Learned estimates of DFT results for materials that may not exist (not simulated directly):

Calculations on Bi2Cd3Sb18Zn7 (space group P21) (at T = 300 K) with ML-r2SCAN+rVV10 yield a lattice thermal conductivity κ_pure of isotopically pure material of 2.53 W/mK.

With ML-r2SCAN, we obtain for ScGaHfO5 (space group P-1) (temperature: 300) an isotopically pure average lattice thermal conductivity at room temperature (r2SCAN, BTE) of 8.3 W/mK.

With ML-r2SCAN, we obtain for Bi6Ho2Li2O13 (space group P1) (at T = 300 K) a lattice thermal conductivity κ_pure of isotopically pure material of 1.43 W/mK.

With ML-r2SCAN, we obtain for PtS4Sr2 (space group I41/acd) (at T = 300 K) a lattice thermal conductivity κ_pure of isotopically pure material of 1.86 W/mK.

Calculations on N4O9Si6Sr3 (space group P31m) (at T = 300 K) with ML-r2SCAN yield a lattice thermal conductivity κ_pure of isotopically pure material of 2.66 W/mK.

Calculations on BaNi2Sc8O15 (space group Cmc21) (at 300 K) with ML-r2SCAN+U yield a lattice thermal conductivity κ_pure of isotopically pure material of 3.8 W/mK.

Calculations on Cs2GeP2Sn (space group P1) with ML-r2SCAN yield an isotopically pure average lattice thermal conductivity at room temperature (r2SCAN, BTE) of 0.47 W/mK.

Calculations on Ta2V4O9 (space group P321) (at 300 K) with ML-r2SCAN+U yield a lattice thermal conductivity κ_pure of isotopically pure material of 10.6 W/mK.

With ML-r2SCAN+rVV10, we obtain for AgS2Sm (space group P43212) (at T = 300 K) a lattice thermal conductivity κ_pure of isotopically pure material of 1.07 W/mK.

Calculations on Ba5P2S2 (space group C2/m) (at 300 K) with ML-r2SCAN yield a lattice thermal conductivity κ_pure of isotopically pure material of 1.49 W/mK.

Calculations on OS3Se12Ti2 (space group Pm) (at T = 300 K) with ML-r2SCAN+rVV10 yield a lattice thermal conductivity κ_pure of isotopically pure material of 0.95 W/mK.

Calculations on LuZnPSe (space group R-3m) with ML-r2SCAN yield an isotopically pure average lattice thermal conductivity at room temperature (r2SCAN, BTE) of 5.7 W/mK.